Machine-learning estimates, not calculations

ML-r2SCAN+rVV10 gives Hf(10-10) (P6_3/mmc)/Pd3Sn(100) (Pm-3m) a work of separation W_sep of 4.55 J m⁻².
ML-r2SCAN+rVV10 predicts that Si(100) (Fd-3m)/KMgF3(110) (Pm-3m) has a work of separation W_sep of 1.1 J m⁻².
ML-r2SCAN+rVV10 predicts that Tl(10-11) (P6_3/mmc)/OsSb2(110) (Pnnm) (remark: this method failed a lab check: work of separation) has a work of separation W_sep of 1.04 J m⁻².
ML-r2SCAN+rVV10 gives PtSb(10-11) (P6_3/mmc)/AgLaOS(001) (P4/nmm) (remark: this method failed a lab check: work of separation) a work of separation W_sep of 1.58 J m⁻².
ML-r2SCAN+rVV10 predicts that HfMo2(100) (Fd-3m)/Nb3Te4(10-10) (P6_3/m) has a work of separation W_sep of 2.56 J m⁻².
ML-r2SCAN+rVV10 gives Fd-3m YIr2(110) on P4/nmm ZrSiSe(001) a work of separation W_sep of 1.79 J m⁻².
ML-r2SCAN+rVV10 predicts that RuO2(100) (P4_2/mnm)/LuS(100) (Fm-3m) has a work of separation W_sep of 3.54 J m⁻².
ML-r2SCAN+rVV10 gives Pnnm RuP2(001) on P3121 GeO2(10-10) a work of separation W_sep of 2.84 J m⁻².
ML-r2SCAN+rVV10 gives BaNb4O6(001) (P4/mmm)/CoAl2O4(100) (Fd-3m) (remark: this method failed a lab check: work of separation) a work of separation W_sep of 2.02 J m⁻².
ML-r2SCAN+rVV10 predicts that ZrMo2(110) (Fd-3m)/Mg2Ge(110) (Fm-3m) (remark: this method failed a lab check: work of separation) has a work of separation W_sep of 2.78 J m⁻².
ML-r2SCAN+rVV10 predicts that P6/mmm ZrB2(0001) on I4/mmm Gd2BiO2(001) has a work of separation W_sep of 3.18 J m⁻².
ML-r2SCAN+rVV10 gives Cu(100) (Fm-3m)/SnNb2O6(100) (C2/c) (remark: this method failed a lab check: work of separation) a work of separation W_sep of 0.88 J m⁻².
ML-r2SCAN+rVV10 predicts that CoSi2(111) (Fm-3m)/Li2Se(111) (Fm-3m) (remark: this method failed a lab check: work of separation) has a work of separation W_sep of 0.54 J m⁻².
ML-r2SCAN+rVV10 gives Fm-3m BaO(100) on P-4m2 InGaSb2(001) [zincblende (100)] a work of separation W_sep of 0.77 J m⁻².
ML-r2SCAN+rVV10 predicts that Zr3Al3C5(0001) (P6_3/mmc)/CsCuO(110) (Cmcm) (remark: this method failed a lab check: work of separation) has a work of separation W_sep of 0.57 J m⁻².
ML-r2SCAN+rVV10 gives MgPSe3(0001) (R-3)/6H SiC(0001)A a work of separation W_sep of 0.56 J m⁻².